# Approximate values from a learned model for possibly hypothetical materials

We ran ML-r2SCAN+rVV10 on Ibam Na3AgO2(112) on Fm-3m Li2S(110) (remark: this method failed a lab check) and found that its interface separation energy is 1.02 J m⁻². We ran ML-r2SCAN+rVV10 on hexagonal GaN(11-20) on a La3TaO7(001) substrate (remark: this method failed a lab check) and found that its interface separation energy is 1.56 J m⁻². When P-43m Cu3NbS4(110) on Fm-3m NbAs(100) is calculated with ML-r2SCAN+rVV10 (remark: this method failed a lab check), the interface separation energy is 0.93 J m⁻². We ran ML-r2SCAN+rVV10 on MgAl2Se4(0001) on a RbHoS2(11-20) substrate, fit 2 (remark: this method failed a lab check) and found that its interface separation energy is 0.23 J m⁻².